Crystal; Space group; Theory; Predicted least direct gap with spin-orbit coupling [eV]
trigonal Cl₆CsHfTl; P312; ML-HSE06; 4.92
triclinic ClI₂In; P1; ML-HSE06; 2.71
monoclinic Br₁₂Ca₅Ge; C2/m; ML-HSE06; 4.51
monoclinic Cl₂H₈I₂N₂PtSi₁₀; C2/c; ML-HSE06; 2.38
trigonal Br₆CsNaTh; P3̄1c; ML-r²SCAN+rVV10; 4.51
KSrH3; C2/c; ML-HSE06; 4.29
tetragonal Ba₂Ge₃O₉Sr; I4/mmm; ML-HSE06; 2.41
Ra3CaGe2O6; P-3m1; ML-r2SCAN; 2.67
orthorhombic K₂PtS₂; Immm; ML-HSE06; 2.92
tetragonal CuSe₂Y; P4̄2₁m; ML-r2SCAN; 1.31
triclinic C₉H₁₉Cl₂S₃O₅As; P1̄; ML-r²SCAN+rVV10; 3.74
triclinic As₃BiCu₄N₆S₂; P1̄; ML-HSE06; 1.77
tetragonal CaO₁₀Si₄Sn; P4/ncc; ML-r2SCAN; 3.75
Na2PoBr4Cl2; Fmmm; ML-HSE06; 2.76
KNaAg2Se2; P-3m1; ML-r²SCAN+rVV10; 0.37
Li7CuTe2O10; P-1; ML-HSE06; 2.53
orthorhombic CaHfSe₃; Pnma; ML-r²SCAN+rVV10; 0.88
orthorhombic Cs₈Sb₂Se; Immm; ML-r²SCAN+rVV10; 0.93
rhombohedral F₁₂OTl₂Zr₃; R3̄m; ML-r2SCAN; 4.91
rhombohedral B₂HfO₆Rb₂; R3̄m; ML-r2SCAN; 4.58
Rb3HgZn2F9; P-3m1; ML-HSE06; 4.44
monoclinic ordered K₀.₅Rb₀.₅CuAs; P2; ML-HSE06; 0.99
rhombohedral STe₂; R3m; ML-HSE06; 0.88
triclinic C₁₀H₁₆ClI₂Se₄Sb; P1̄; ML-r²SCAN+rVV10; 2.08
K6Ba12Ti3Se8S13; C2; ML-r²SCAN+rVV10; 2.02
B6Te4PtS10; P1; ML-r²SCAN+rVV10; 0.78
tetragonal HgRb₂SiTe₄; I4̄2m; ML-HSE06; 1.57
SrCePd6S12; Cmmm; ML-HSE06; 0.55
monoclinic ClH₅O₆SSb₂Si; P2₁/c; ML-r²SCAN+rVV10; 4.01
orthorhombic ORb₂S₃U; Immm; ML-r²SCAN+rVV10; 0.74
triclinic O₁₂S₃Sn₂; P1̄; ML-r2SCAN; 3.76
hexagonal Cs₃I₉Nb₂; P6₃/mmc; ML-HSE06; 1.17